Surrogate-model predictions

* TaN(10-11) (P-6m2)/tetragonal MoO2(100): ML-predicted r2SCAN+rVV10 work of separation 3.36 J/m2
* rhombohedral RbHoS2(0001)/tetragonal BaS3(101): ML-predicted r2SCAN+rVV10 work of separation 0.55 J/m2
* rhombohedral Bi4Se3(0001)/tetragonal TiGa3(101): ML-predicted r2SCAN+rVV10 work of separation 1.15 J/m2
* fcc Rh(111)/monoclinic Bi2In4S9(001): ML-predicted r2SCAN+rVV10 (remark: this method failed a lab check: work of separation) work of separation 2.05 J/m2
* hexagonal NiSb(0001)/cubic FeNi3(111): ML-predicted r2SCAN+rVV10 work of separation 3.59 J/m2
* CsCl-type NdHg(110)/hexagonal MoN(11-20): ML-predicted r2SCAN+rVV10 work of separation 2.86 J/m2
* cubic K2O(111)/tetragonal Dy2O2Te(101): ML-predicted r2SCAN+rVV10 work of separation 0.65 J/m2
* P4/nmm HfSiS(001) on Fm-3m Li2Se(110): ML-predicted r2SCAN+rVV10 (remark: this method failed a lab check: work of separation) work of separation 0.29 J/m2
* tetragonal WSi2(110)/rhombohedral RbTmS2(0001): ML-predicted r2SCAN+rVV10 (remark: this method failed a lab check: work of separation) work of separation 0.34 J/m2
* Na(110) on NbN(110) (rock salt structure): ML-predicted r2SCAN+rVV10 (remark: this method has passed no lab check, and failed one on pairs that react) work of separation 1.6 J/m2
* hexagonal Ta2AlC(0001)/tetragonal K2PdCl4(100): ML-predicted r2SCAN+rVV10 (remark: this method failed a lab check: work of separation) work of separation 1.12 J/m2
* β′-NbRu(101)/perovskite KMgH3(110): ML-predicted r2SCAN+rVV10 (remark: this method failed a lab check: work of separation) work of separation 1.92 J/m2
* Y(0001) coating on C-terminated Ti3AlC(001): ML-predicted r2SCAN+rVV10 (remark: this method has passed no lab check, and failed one on pairs that react) work of separation 2.61 J/m2
* cubic DyH2(111)/monoclinic MnPS3(001): ML-predicted r2SCAN+rVV10 (remark: this method failed a lab check: work of separation) work of separation 1.25 J/m2
* tetragonal Mo5Si3(110)/cubic RuSi(100): ML-predicted r2SCAN+rVV10 (remark: this method failed a lab check: work of separation) work of separation 4.08 J/m2
* fcc Rh(110)/rhombohedral TiNb3O6(10-11): ML-predicted r2SCAN+rVV10 (remark: this method failed a lab check: work of separation) work of separation 1.8 J/m2
* hexagonal TaB2(0001)/tetragonal ZnGeP2(101): ML-predicted r2SCAN+rVV10 (remark: this method failed a lab check: work of separation) work of separation 3.13 J/m2
* R-3m Bi(0001) on Pm-3n V3Sb(111): ML-predicted r2SCAN+rVV10 work of separation 1.99 J/m2
* L12 ThRh3(110)/orthorhombic Rh2S3(001): ML-predicted r2SCAN+rVV10 (remark: this method failed a lab check: work of separation) work of separation 3.27 J/m2
* P6222 NbSi2(0001) on Im-3m Li(110): ML-predicted r2SCAN+rVV10 work of separation 1.93 J/m2
* Fddd TiSi2(111) on R-3m Ba3As2O8(01-12): ML-predicted r2SCAN+rVV10 (remark: this method failed a lab check: work of separation) work of separation 0.83 J/m2
* tetragonal TaAs(001)/C15 YNi2(110): ML-predicted r2SCAN+rVV10 work of separation 4.6 J/m2
* monoclinic Co2Al9(101)/hexagonal AlN(0001)A: ML-predicted r2SCAN+rVV10 (remark: this method failed a lab check: work of separation) work of separation 3.83 J/m2
* tetragonal PdHg(110)/α-Ga(111): ML-predicted r2SCAN+rVV10 work of separation 2.01 J/m2
* orthorhombic Nb5B6(010)/hexagonal Zn(0001): ML-predicted r2SCAN+rVV10 work of separation 3.33 J/m2
* cubic MnO(100)/cubic InAs(110): ML-predicted r2SCAN+rVV10 work of separation 0.56 J/m2
* C15 HfMo2(111)/monoclinic Ga4GeO8(20-1): ML-predicted r2SCAN+rVV10 (remark: this method failed a lab check: work of separation) work of separation 1.56 J/m2
* TiAl(101) coating on ZnF2(110): ML-predicted r2SCAN+rVV10 (remark: this method failed a lab check: a work of adhesion's change between two substrates) work of separation 1.17 J/m2
* cubic HfW2(100)/rhombohedral SbI3(0001): ML-predicted r2SCAN+rVV10 (remark: this method failed a lab check: work of separation) work of separation 1.79 J/m2
* monoclinic Ni3Sn4(100)/rhombohedral CaSnF6(01-12): ML-predicted r2SCAN+rVV10 (remark: this method failed a lab check: work of separation) work of separation 0.78 J/m2
* tetragonal Y2BiO2(103)/tetragonal Hf2Si(101): ML-predicted r2SCAN+rVV10 work of separation 1.97 J/m2
* hexagonal Ti2GaC(0001)/cubic C(111): ML-predicted r2SCAN+rVV10 (remark: this method failed a lab check: work of separation) work of separation 6.97 J/m2